formula; space group; theory; Poisson's ratio
GeTeS; #156; ML-r2SCAN+rVV10; 0.287
Sc4As3PSe3S9; #44; ML-r2SCAN+rVV10; 0.286
La2Ni3AlAs4; #115; ML-DFT-r2SCAN; 0.317
Sc3V18Cr3Cu3S41; P21/m; ML-DFT-r2SCAN; 0.266
Ca2FePdSn4; Amm2; ML-DFT-r2SCAN; 0.283
Cr3Rh3O4; #38; ML-DFT-r2SCAN; 0.317
Ca6As2O; #12; ML-DFT-r2SCAN; 0.231
V2Al; #62; ML-DFT-r2SCAN; 0.238
CdAu2F8; #14; ML-DFT-r2SCAN; 0.296
Mg2Sb3W2; #191; ML-DFT-r2SCAN; 0.316
LaPtGa; #129; ML-DFT-r2SCAN; 0.404
CeUTe2S10; #57; ML-r2SCAN+rVV10; 0.251